A fitted model's guesses for possibly hypothetical materials:

[ML-r²SCAN] monoclinic Ba₁₀Sr₅Ta₁₂O₄₅ in P2₁, (011) face: IP = 5.12 eV
[ML-r²SCAN] orthorhombic Ta₂As₂₄O₄₁ in P222 (remark: without LO-TO splitting): top zone-centre optical mode = 889 cm-1
[ML-r²SCAN] orthorhombic Ir₂SiO₆ in Pnma, neutral Vac(O) center, oxygen chemical potential at its upper limit: energy of formation = 3.39 eV
[ML-r²SCAN] tetragonal ZnHfN₂ in I4₁/amd, (101) face, from the bulk band edges: IP = 4.67 eV
[ML-r²SCAN] S in Cu at 750 K: intergranular segregation free energy = -0.95 eV
[ML-r2SCAN with hybrid band edges] GaN/a-Al₀.₅Ca₀.₅O₀.₇₆N₀.₃₃ interface (remark: a learned potential made the glass; this method failed a lab check): conduction band offset Ec(Al₀.₅Ca₀.₅O₀.₇₆N₀.₃₃) − Ec(GaN) = 1.25 eV
[ML-r²SCAN] a-In-Zn-Sn-Ga-O (cation ratio In:Zn:Sn:Ga = 78:8:7:7) (remark: a learned potential made the glass): εs = 15.7
[ML-HSE] rhombohedral CePuCl₆ in R-3: estimated band-gap energy = 3.21 eV
[ML-r2SCAN+rVV10 with HSE06 band edges] Ibam SiSe2(010) on R-3m NaRhO2(10-14): valence band offset Ev(SiSe₂) − Ev(NaRhO₂) = -1.21 eV
[ML-r2SCAN+rVV10 with HSE06 band edges] cubic AgCl (110)/monoclinic Bi₂In₄S₉ (100) stack: valence band offset Ev(AgCl) − Ev(Bi₂In₄S₉) = 0.67 eV
[ML-r²SCAN] amorphous Al51Lu18Ir16Sc15 oxide (remark: a learned potential made the glass): εs = 12.4
[ML-r²SCAN] triclinic Ru₁₃Ge₂ in P-1, (-211) face: WF = 4.92 eV
[ML-r²SCAN] a-SiO₂/(Sn,In)Ox/a-HfO₂ (Sn:In = 75:25 in the interlayer) (remark: a learned potential made the glass; this method failed a lab check; the HfO2 is largely crystalline): ΔVt = -0.043 V
[ML-r2SCAN on a learned potential's paths] cubic Zr₃Cu₃C in Fd-3m, vacancy-mediated copper self-diffusion, path: the easiest: migration energy ΔEm = 0.84 eV
[ML-r2SCAN with hybrid band edges] GaN/a-ZrO₁.₂₂P₀.₅₂ interface (remark: a learned potential made the glass; this method failed a lab check): conduction band offset Ec(Zr₁O₁.₂₂P₀.₅₂) − Ec(GaN) = 0.67 eV
[ML-r²SCAN] monoclinic NbVW₂ in Cm: ħω_p = 6.68 eV
[ML-r2SCAN+rVV10 with HSE06 band edges] single-layer MoSi₂N₄/Ag (111) (remark: this method failed a lab check): n-SBH = 0.12 eV
[ML-r²SCAN] amorphous hafnium silicon scandium oxide (Hf₀.₇₃Si₀.₁₈Sc₀.₀₉O₁.₉₅₅) (remark: a learned potential made the glass): εs = 15.6
[ML-HSE] hexagonal CaCu(TeO₃)₂ in P6₃/mmc: ε_inf = 3.59
[ML-r2SCAN+rVV10] KRb2NbSnSe5 in P-1: electron band mass = 2.69 mₑ
[ML-HSE06 + SOC] InP/GeSn (Sn content 12.5%) heterojunction (substrate: In₀.₆₂₅Ga₀.₃₇₅P(110)) (remark: this method failed a lab check): conduction band offset Ec(Ge₀.₈₇₅Sn₀.₁₂₅) − Ec(InP) = -0.18 eV
[ML-r2SCAN+rVV10 with HSE06 band edges] monoclinic La₂SiO₅ (100)/sillenite-type Bi₁₂SiO₂₀ (100) stack, fit 2: valence band offset Ev(La₂SiO₅) − Ev(Bi₁₂SiO₂₀) = -0.49 eV
[ML-r²SCAN] cubic Tl₂Fe₅Te₆S₄ in Pa-3: εs = 26.6
[ML-r²SCAN] Zr3GeP in Cmcm, (130) surface: F adsorption energy (r2SCAN) = -2.94 eV
[ML-r2SCAN+rVV10] single-layer α-In₂Se₃ (tetrahedral In down)/Co (10-10): ideal work of separation (unrelaxed) = 3.02 J/m²
[ML-r²SCAN] orthorhombic Cs₄Mn₂Nb₄W₂CN₁₀ in Cmm2: ΔHf = -0.75 eV/atom
[ML-r2SCAN+rVV10] InAl3Te6 in P1, at 300 K: phonon thermal conductivity of the isotopically pure crystal = 2.59 W m⁻¹ K⁻¹
[ML-r2SCAN with hybrid band edges] amorphous Si0.7Ge0.3O2 on 4H-SiC (remark: a learned potential made the glass; this method failed a lab check): conduction band offset Ec(Si₀.₇Ge₀.₃O₂) − Ec(4H-SiC) = 1.92 eV
[ML-r²SCAN] ZrN on AlGaAs2(001): interface energy E_int = 1.34 J/m²
[ML-r²SCAN] orthorhombic ZnSn₂O₃ in Cmcm: estimated band-gap energy = 1.22 eV
[ML-r²SCAN] orthorhombic Mg₈RhPd₂ in Immm: ħω_p = 5.23 eV
[ML-r2SCAN+rVV10 with HSE06 band edges] P63/mmc Ru(0001) on I41/a ZrGeO4(112) (remark: this method failed a lab check): n-SBH = 2.24 eV